Estimates, from a fitted model

For each compound: ML-estimated incompressibility [GPa]; ML-estimated volume per atom [Å³ per atom]; ML-estimated Debye characteristic temperature [kelvins]; ML-estimated melting temperature [K]; ML-estimated highest Raman-active frequency [cm⁻¹]
zinc metagermanate 200 10.1 490 1595 715
As4Fe4RbSr 55 20 260 1470 288
Co7.3Fe1.7S8 110 14.8 400 1369 383
Ni2Mo3C0.49N0.51 [No. 213] 340 12.1 490 1769 621
O20S5W2 19 13.8 250 525 1408
Ag3NbSe4 23 28 160 1089 289
Zn0.91Fe0.09Se 62 23 260 1526 238
Ni0.89Nb0.11O 190 9.7 560 1895 602
BeFe2O4 190 9.6 660 1678 834
ZrSb2As 80 23 280 1342 219
CdGa3In5S13 50 23 250 1252 391
CaTi1.33Si0.67O5 130 11.6 590 1664 1001
CoMn3 120 12.3 450 1501 295
O6PbS2 30 14.1 240 741 1210
Cr2O12W3 90 14.6 400 1757 997
Rb3SeNO3 24 21 190 853 1109
Zr2.97In0.539Co0.03Te4 66 26 230 1772 237
Ni4Sb4.1Sn7.9 80 22 250 913 202
NiPTa 220 12.9 400 1901 451
Cu2Ge2O17Y6Zn2 150 12.3 460 1867 770
Er2O9Si3 110 12.8 480 1829 1100
Fe2S3 62 15.9 380 1193 409
Mn5N6 140 9.9 560 1444 699
O3PrPt 190 13.0 370 1887 608